According to ML-r²SCAN with spin–orbit coupling, Na3AlH6 (space group P21/c) has a valence-band spin-splitting energy of 0.00 meV.
According to ML-r²SCAN with spin–orbit coupling, C11H18N4O5SMg (space group P-1) has a valence-band spin-splitting energy of 0.00 meV.
At the ML-r²SCAN with spin–orbit coupling level, BeIF (space group Ima2) shows a valence-band spin-splitting energy of 7.19 meV.
According to ML-r²SCAN with spin–orbit coupling, RbGaO₂ (space group Pbca) has a valence-band spin-splitting energy of 0.00 meV.
At the ML-r²SCAN with spin–orbit coupling level, LaAgMo₂O₈ (space group C2/m) shows a valence-band spin-splitting energy of 0.00 meV.
At the ML-r²SCAN with spin–orbit coupling level, LaInSe₃ (space group C2/m) shows a valence-band spin-splitting energy of 0.00 meV.
At the ML-r²SCAN with spin–orbit coupling level, Ba3TiGe2O9 (space group P-3m1) shows a valence-band spin-splitting energy of 0.00 meV.
According to ML-r²SCAN with spin–orbit coupling, Si₁₈H₃₀F₂O₂P₂ (space group P1̄) has a valence-band spin-splitting energy of 0.00 meV.
According to ML-r²SCAN with spin–orbit coupling, Sb₂BrClO₄F₁₂ (space group C2) has a valence-band spin-splitting energy of 2.94 meV.
According to ML-r²SCAN with spin–orbit coupling, ScInSe₂ (space group R3̄m) has a valence-band spin-splitting energy of 0.00 meV.
According to ML-r²SCAN with spin–orbit coupling, Ba₂SrIn₂As₄ (space group C2/m) has a valence-band spin-splitting energy of 0.00 meV.
At the ML-r²SCAN with spin–orbit coupling level, Rb₃LaO₃ (space group P2₁/c) shows a valence-band spin-splitting energy of 0.00 meV.
According to ML-r²SCAN with spin–orbit coupling, NaEr₃Sc₃SeO₁₄ (space group P1) has a valence-band spin-splitting energy of 4.69 meV.
According to ML-r²SCAN with spin–orbit coupling, BaCaSe₂ (space group R3̄m) has a valence-band spin-splitting energy of 0.00 meV.
According to ML-r²SCAN with spin–orbit coupling, TlSbP2S6 (space group P21) has a valence-band spin-splitting energy of 3.41 meV.
According to ML-r²SCAN with spin–orbit coupling, Ca₂(OH)₂IBr (space group P3m1) has a valence-band spin-splitting energy of 0.00 meV.